Estimates for ideal, clean interfaces

{"formula": "NbO(100) (Pm-3m)/TiTc(110) (Pm-3m)", "xc": "ML-r²SCAN+rVV10", "work of separation [J/m²]": 4.22}
{"formula": "Fd-3m TiW(111) [bcc (111)] on P4/mmm FePt(001)", "xc": "ML-r²SCAN+rVV10", "work of separation [J/m²]": 5.26}